formula & space group & functional & lowest plasmon [eV] \\
\hline
Sc$_{3}$HgAl$_{8}$ & #162 & ML-r2SCAN & 14.6 \\